Crystal & Symmetry & Method & Estimated VBM–CBM gap [eV] \\
\hline
Zr2Al3Re3Sn2Pd5 & Pnnm & ML-DD-r2SCANH with spin-orbit coupling & 0.55 \\
Co(NH$_3$)$_6$(SeSnN)Cl$_2$ & C2/m, #12 & ML-HSE06 hybrid DFT & 3.83 \\
Al7As3Se6 & C2/m & ML-HSE06 hybrid DFT & 1.62 \\
Y$_3$GaB$_{12}$O$_{24}$ & C2/c, #15 & ML-HSE06 hybrid DFT & 7.19 \\
BaRuO$_4$ & I4$_1$/a, #88 & ML-DD-RSH-CAM & 3.82 \\
Ba$_2$SO$_4$ & I4/m, #87 & ML-HSE06 with spin-orbit coupling & 4.81 \\
TiIrFePt & F-43m & ML-HSE06 hybrid DFT & 0.00 \\
C13H12N2O4 & P21 & ML-HSE06 hybrid DFT & 3.39 \\
LaInSb & P3m1, #156 & ML-HSE06 hybrid DFT & 0.00 \\
Li$_{23}$Nb$_8$O$_{32}$ & Pnma, #62 & ML-HSE06 hybrid DFT & 0.13 \\
CsCaI$_3$ & R$\bar{3}$, #148 & ML-HSE06 hybrid DFT & 5.02 \\
FrLiTaNbO$_6$ & F222, #22 & ML-HSE06 hybrid DFT & 4.47 \\